Ba3O2Se (10-12) [No. 164], from the bulk band edges | ML-DFT (r2SCAN) | ionisation energy: 3.6 eV
YVO3 (101) [No. 62], from the bulk band edges | ML-hybrid DFT (HSE06) | ionisation energy: 4.4 eV
Sr2BO5 [Pnma], (001) surface, from the bulk band edges | ML-hybrid DFT (HSE06) | ionisation energy: 5.7 eV
TaTiAgP2S11 (102) [No. 62], from the bulk band edges | ML-hybrid DFT (HSE06) | ionisation energy: 6.2 eV